Machine-learning estimates for known or invented materials

Ba₂Sr₂La₂Mg₆O₁₃ [Fmm2] | ML-DFT-HSE06 | predicted band gap 4.50 eV
Ca6Pt5 [Immm], (100) surface | ML-DFT-r2SCAN | work function 2.96 eV
Sr₈TiOsN₈ [P1̄] | ML-DFT-r2SCAN | shear modulus 33.8 GPa
Ba0.5Sr0.5Hf0.75Ti0.25O3/CaHfO3 on NaSbO3(001) | an ML model of a dielectric-dependent hybrid+SOC (remark: this method failed a lab check) | electron barrier from the first layer into the second 1.88 eV
(221̄)-oriented Zr₂In₃Si₂ surface [C2/m] | ML-DFT-r2SCAN | surface energy 0.88 J/m2
(100)-oriented MgTaRuIr surface [F4̄3m], from the bulk band edges | ML-DFT-r2SCAN | ionization energy 3.70 eV
Sr₂Ta₃GaSi₃Ir₃ [P4/mmm] | ML-r2SCAN+rVV10 | bulk modulus 109 GPa
TiPdPtTa [I4̄m2] | ML-DFT-r2SCAN | plasma frequency 4.82 eV
Sr3Si2As4 [C2/c], Se on As's site, in the growth that favours it most | ML-r2SCAN+rVV10 with HSE06 band edges (remark: further charges may be stable) | formation energy with Fermi level in mid gap 0.63 eV
indium(101)/copper(110), fit 4 | ML-r2SCAN+rVV10 (remark: this method failed a lab check) | work of separation 2.30 J/m²
monolayer WSi2N4 on CoSi2(110) | ML-r2SCAN+rVV10 | unrelaxed work of separation 0.35 J/m²
SrPbTi2O6 [P63mc] | ML-r2SCANh | electronic permittivity 5.49
Rb2KMnO4 [P21/m], (10-3) surface, from the bulk band edges | ML-r2SCAN+U | ionization energy 3.83 eV
NaGa(NO₄)F [C2/c], at T = 300 K | ML-DFT-r2SCAN | isotopically pure lattice thermal conductivity 1.88 W/(m K)
Fr₂CaLa₁₉Te₂₃ [Cmce] | ML-r2SCAN+rVV10 | predicted band gap 0.00 eV
indium arsenide (110) contacted by YZn₁₂ | ML-DFT-r2SCAN | interface energy 0.63 J/m²
Cd₄SbPO [I4mm] | ML-DFT-r2SCAN | hole mass 0.34 m_e
amorphous Nb₀.₉Ga₀.₁O₂.₄/gallium arsenide heterojunction | ML-r2SCAN with hybrid band edges (remark: a learned potential made the glass; this method failed a lab check) | electron barrier 0.57 eV
Zr₄NiGe [I422] | ML-DFT-r2SCAN | predicted band gap 0.00 eV
Mg₄CoIn [Immm] | ML-DFT-r2SCAN | energy of formation 0.02 eV/atom
C₁₇H₁₅CdNO₆ [P1̄] | ML-r2SCAN+rVV10 | hole mass 10.6 m_e
(101)-oriented HoNiGa surface [Pnma] | ML-DFT-r2SCAN | work function 3.11 eV
crystalline MoTiN2 on amorphous HfO2 with 2 O/nm² between them | ML-DFT-r2SCAN (remark: a learned potential made the glass) | unrelaxed work of separation 3.54 J/m²
amorphous Pb52Sb15S33 | ML-r2SCAN+rVV10 (remark: a learned potential made the glass) | Young's modulus 26.5 GPa
cadmium telluride (110) contacted by AuSn | ML-r2SCAN with HSE06 band edges (remark: this method failed a lab check) | electron barrier 0.30 eV
Li₈Ta₂O₉ [P1̄], point defect Va_{O} | ML-r2SCAN with HSE06 band edges (remark: further charges may be stable) | transition level above valence band (+1/0) 4.52 eV
strontium oxide (100)/lanthanum oxyfluoride (101) | ML-r2SCAN+rVV10 with HSE06 band edges | valence offset (film less substrate) 0.93 eV
ZnW₁₅B₁₆ [C2] | ML-DFT-r2SCAN | energy of formation -0.28 eV/atom
(100)-oriented AgPt₂S₄ surface [Fd3̄m] | ML-DFT-r2SCAN | surface energy 0.62 J/m2
LaTaO4 [Cm], (010) surface, from the bulk band edges | ML-DFT-HSE06 | ionization energy 7.09 eV
amorphous HfAlOxNy (Hf:Al = 92:8, O:N = 75:25) | ML-DFT-r2SCAN (remark: a learned potential made the glass) | static dielectric constant 21.5
(101̄2)-oriented Ca₃Rh₂H₁₂ surface [P3̄m1] | ML-DFT-r2SCAN | surface energy 0.49 J/m2